hexagonal SiRhAs (space group No. 189), Si–Rh exchange defect, charge: 0
functional: ML-r2SCAN
energy to exchange two nearby atoms: 2.06 eV

tetragonal Ga<sub>4</sub>As<sub>3</sub>P (space group No. 121), As–Ga exchange defect, charge: 0
functional: ML-r2SCAN+rVV10
energy to exchange two nearby atoms: 2.85 eV

RuIr (space group Pm-3m), Ir and Ru on each other's sites, charge: 0
functional: ML-r2SCAN
energy to exchange two nearby atoms: 0.40 eV

tetragonal RhPd<sub>3</sub>Cu<sub>12</sub> (space group No. 123), Pd–Rh exchange defect, charge: 0
functional: ML-r2SCAN
energy to exchange two nearby atoms: -0.20 eV

Cu2ZnP8 (space group P21/c), P and Zn on each other's sites, charge: 0
functional: ML-r2SCAN+rVV10
energy to exchange two nearby atoms: 1.94 eV

tetragonal Rh<sub>2</sub>Pt<sub>9</sub>Cu (space group No. 123), Cu–Rh exchange defect, charge: 0
functional: ML-r2SCAN
energy to exchange two nearby atoms: -0.18 eV

cubic MgNi<sub>2</sub>Bi (space group No. 225), Bi–Mg exchange defect, charge: 0
functional: ML-r2SCAN
energy to exchange two nearby atoms: 0.95 eV

trigonal FeCoSi (space group No. 164), Co–Si exchange defect, charge: 0
functional: ML-r2SCAN
energy to exchange two nearby atoms: 0.96 eV

tetragonal MoTc<sub>2</sub>Si (space group No. 86), Si–Mo exchange defect, charge: 0
functional: ML-r2SCAN
energy to exchange two nearby atoms: 1.54 eV

Sr2Mg4Ga3IO14 (space group C2/m), Sr and Mg on each other's sites, charge: 0
functional: ML-r2SCAN
energy to exchange two nearby atoms: 2.29 eV

anti-bixbyite Be<sub>3</sub>P<sub>2</sub>, P–Be exchange defect, charge: 0
functional: ML-r2SCAN
energy to exchange two nearby atoms: 3.99 eV

ErFeBPd (space group I-42m), Pd and B on each other's sites, charge: 0
functional: ML-r2SCAN
energy to exchange two nearby atoms: 1.54 eV